# Approximate values from a learned model for real and hypothetical materials (not first-principles results)

Compound  Space group  Method  Interband ε2 (1.25 eV)
GeMo5  #65  ML-r2SCAN  41
yttrium rhodium antimonide Y2Rh3Sb  #194  ML-r2SCAN  32
W3Hg2Al2Ti2Sr2  #12  ML-r2SCAN  24
intermetallic Li2Al5Ni2Pt2  #65  ML-r2SCAN  17
V8AlB2  C2/m  ML-r2SCAN  38
intermetallic Ti6TaAu  #166  ML-r2SCAN  36
Nb12Sn3As  Pmmm  ML-r2SCAN  36
Sc8C2N3  #12  ML-r2SCAN  12
intermetallic Ti2Ga3Sn  #123  ML-r2SCAN  32
CaSc4Ge4Mo6  #148  ML-r2SCAN  29
intermetallic Mg3Cu2Sn2  #74  ML-r2SCAN  26
Pt2Ni4Ga3Zn3Se2  #38  ML-r2SCAN  25
Mg8Ti2Ag5Au5  Pmmn  ML-r2SCAN  36
lanthanum zirconium arsenide LaZrAs  #129  ML-r2SCAN  20
intermetallic Lu3Ga3NiIr  #63  ML-r2SCAN  29
intermetallic CaGa2Co4  #65  ML-r2SCAN  27
Sr2MgPd4Sb3  I4/mmm  ML-r2SCAN  16
manganese scandium sulfide Mn2Sc3S3  #5  ML-r2SCAN+rVV10  18
intermetallic Ba5Al5Pb  #187  ML-r2SCAN  27
barium lanthanum cadmium selenide Ba2La3Cd6Se14  #12  ML-r2SCAN+rVV10  1.1
B2DyAl7  #115  ML-r2SCAN  39
intermetallic LuPb3  #221  ML-r2SCAN  36
Mg11Si2Ni8PdAu2  #123  ML-r2SCAN  19
Ag3Au3In  Imm2  ML-r2SCAN  20